Estimated by a model fitted to DFT

Compound, Theory, W_sep [J m⁻²]
I4/mmm Y2BiO2(103) on Cmcm ZrGe2(021), ML-r²SCAN+rVV10, 1.55
silicon ditelluride (0001) [P-3m1] with a niobium tetratelluride (110) [P4/mcc] overlayer, ML-r²SCAN+rVV10, 0.25